crystal; space group; case; theory; ionisation energy [eV]
LiBaSb; Pnma; (210) surface; ML-r²SCAN+rVV10; 3.75